{"compound": "I6 Pd3 Po1 Pt2", "space_group": "R3̄m", "system": "interstitial polonium (Poᵢ), in the growth that favours it most", "method": "ML-r2SCAN+rVV10 with HSE06 band edges", "remark": "further charges may be stable", "defect formation energy at mid-gap [eV]": 1.84}
{"compound": "Co1 Ge1 Mg1 O4", "space_group": "Imma", "system": "neutral oxygen vacancy (V(O)), O-rich", "method": "ML-DFT-r2SCAN", "formation energy E_f [eV]": 4.84}
{"compound": "Mg3Si9Sn3Sb4O33", "space_group": "P3", "method": "ML-DFT-HSE06", "estimated bandgap [eV]": 4.16}
{"compound": "L10 NbIr(101)/tetragonal ZnF₂(101)", "method": "ML-r2SCAN+rVV10 with HSE06 band edges", "remark": "this method failed a lab check", "n-type Schottky barrier height [eV]": 1.56}